formula  method  remark  formation energy [eV/atom]
amorphous N57B17Hf23Ta3  ML-DFT-r2SCAN  a learned potential made the glass  -1.50
Y₈₄Nb₁₆ metallic glass (at.%)  ML-DFT-r2SCAN  a learned potential made the glass  0.20
a-Bi₂O₃–Nb₂O₅–TiO₂ (50.5 mol% Bi₂O₃, 33 mol% Nb₂O₅, 16.5 mol% TiO₂)  ML-r2SCAN+rVV10  a learned potential made the glass  -2.20
amorphous Bi84Pb16 oxide  ML-r2SCAN+rVV10  a learned potential made the glass  -1.24
a-Ta₂O₅–Ga₂O₃–HfO₂ (68.8 mol% Ta₂O₅, 9.8 mol% Ga₂O₃, 21.4 mol% HfO₂)  ML-r2SCAN+rVV10  a learned potential made the glass  -3.01
amorphous Mo75Sr16Al9 oxide  ML-r2SCAN+rVV10  a learned potential made the glass  -2.51
Mo₅₃Y₂₇Cu₂₀ metallic glass (at.%)  ML-DFT-r2SCAN  a learned potential made the glass  0.26
amorphous Zr53Y47 oxide  ML-r2SCAN+rVV10  a learned potential made the glass  -3.76
a-Ta₂O₅–WO₃–GeO₂ (37.9 mol% Ta₂O₅, 55.2 mol% WO₃, 6.9 mol% GeO₂)  ML-r2SCAN+rVV10  a learned potential made the glass  -2.61
amorphous Fe58Ta26Ge11Sr5 oxide  ML-r2SCAN+rVV10  a learned potential made the glass  -2.44
a-Ge₃₈Te₃₈Se₂₄ (at.%)  ML-r2SCAN+rVV10  a learned potential made the glass  -0.03
a-SiO₂–B₂O₃–ZnO–CaO (56.1 mol% SiO₂, 17 mol% B₂O₃, 15.2 mol% ZnO, 11.7 mol% CaO)  ML-r2SCAN+rVV10  a learned potential made the glass  -2.74
amorphous Se53Al25B22 oxide  ML-r2SCAN+rVV10  a learned potential made the glass  -1.84
a-Si₀.₇₉B₀.₂₁O₀.₇N₀.₇₉  ML-r2SCAN+rVV10  a learned potential made the glass  -1.79
amorphous N47Ge31Si22 at 3.314 g/cm³  ML-r2SCAN+rVV10  a learned potential made the glass  -0.52
a-SiO₂–B₂O₃–Al₂O₃ (78 mol% SiO₂, 18.3 mol% B₂O₃, 3.7 mol% Al₂O₃)  ML-r2SCAN+rVV10  a learned potential made the glass  -2.86
amorphous Sb45Se27Te28  ML-r2SCAN+rVV10  a learned potential made the glass  -0.07
a-SiO₂–Ta₂O₅ (76.5 mol% SiO₂, 23.5 mol% Ta₂O₅)  ML-r2SCAN+rVV10  a learned potential made the glass  -2.98
amorphous Ga84Mg16 oxide  ML-r2SCAN+rVV10  a learned potential made the glass  -2.14
amorphous Ni64Y36 oxide  ML-r2SCAN+rVV10  a learned potential made the glass  -2.49
a-Al₂O₃–TeO₂ (36.1 mol% Al₂O₃, 63.9 mol% TeO₂)  ML-r2SCAN+rVV10  a learned potential made the glass  -2.11
a-La₀.₇₅Zr₀.₂₅O₁.₃₇N₀.₁₇  ML-r2SCAN+rVV10  a learned potential made the glass  -3.44
a-C₄₆H₁₈N₁₄Si₂₂ (mass density 2.313 g cm⁻³)  ML-r2SCAN+rVV10  a learned potential made the glass  0.01
a-HfO₂–Ta₂O₅–In₂O₃–SiO₂ (82.9 mol% HfO₂, 5.5 mol% Ta₂O₅, 5 mol% In₂O₃, 6.6 mol% SiO₂)  ML-r2SCAN+rVV10  a learned potential made the glass  -3.47